Machine-learning estimates, not calculations

crystal & symmetry & system & functional & remark & result \\
\hline
monoclinic ZrO2 & - & F occupying one O site with Ni substituting for Zr as its nearest neighbour & estimated HSE06 & shallow levels aren't counted & transition level above valence band (0/-1) 1.37 eV \\
zinc-blende GaAs & - & Mg_Ga substitution beside a Cd_Ga substitution & ML-predicted HSE06 & shallow levels aren't counted & 0/-1 level, VBM-referenced 0.03 eV \\
wurtzite AlN & - & interstitial Sb atom in the +3 charge state & ML-predicted HSE06 & - & migration barrier 2.16 eV \\
beta-Ga2O3 & C2/m & Na_i defect and Ti on the Ga sublattice side by side & ML-HSE06 & - & binding energy (positive if they attract) (between neutral defects) 0.04 eV \\
anatase TiO2 & - & Ti vacancy in the first coordination shell of one C atom in place of a host Ti atom & surrogate HSE06 & - & binding energy of the neutral pair 0.88 eV \\
zircon-type HfSiO4 & - & W on the Si sublattice paired with Ti at a site normally held by Si at nearest-neighbour distance & surrogate HSE06 & shallow levels aren't counted & transition level above valence band (0/-1) 4.69 eV \\
bulk 2H-MoS2 & - & substitutional P on the Mo site and W substituting for Mo side by side & estimated HSE06 & shallow levels aren't counted & E(0/-1) − E_VBM 0.28 eV \\
zinc-blende SiGe & - & P in place of one Si atom paired with Pt in place of one Ge atom, an ordered alloy & estimated HSE06 & shallow levels aren't counted & 0/-1 level, VBM-referenced 0.68 eV \\
cuprite Cu2O & - & Sn_Cu-Ta_Cu pair & ML-predicted HSE06 & shallow levels aren't counted & thermodynamic +2/+1 level above the valence band 0.66 eV \\
Si-I & - & nearest-neighbour configuration of an interstitial Ni atom and the Pt-on-Si substitution & ML-HSE06 & - & binding energy of the -1 complex 0.55 eV \\
cubic Y2O3 & - & nearest-neighbour configuration of one Cu atom in an interstitial position and La on the Y sublattice & ML-estimated HSE06 & shallow levels aren't counted & ε(+3/+2) above the valence band maximum 0.49 eV \\
A-lanthanum oxide & - & complex formed by Br incorporated on the O sublattice and interstitial vanadium & ML-HSE06 & shallow levels aren't counted & transition level ε(2+/1+) measured from the VBM 3.91 eV \\